Estimated by a model fitted to DFT

Formula & Symmetry & Case & Theory & Result \\
\hline
ZnO & - & Ga incorporated on the Zn sublattice paired with Sn incorporated on the Zn sublattice (GaZn–SnZn) & estimated hybrid DFT (HSE06) & binding energy (positive if they attract) (Ga_Zn(+1) + Sn_Zn(+2) → Ga_Zn–Sn_Zn(+3)) -0.85 eV \\
AlN & - & As incorporated on the N sublattice paired with interstitial H ($\mathrm{As_{N}}$–$\mathrm{H_{i}}$) & ML-estimated hybrid DFT (HSE06) & binding energy (positive if they attract) (Fermi level at mid-gap) 0.55 eV \\
wurtzite GaN & P63mc & Al on Ga's site next to interstitial Cr & estimated hybrid DFT (HSE06) & binding energy (positive if they attract) (Fermi level at the valence band's top) -0.01 eV \\
InGaZnO4 & P2/m & Cd on Ga's site next to a vacancy of Ga, an ordered alloy & ML-estimated hybrid DFT (HSE06) & binding energy (positive if they attract) (Fermi level at mid-gap) 0.36 eV \\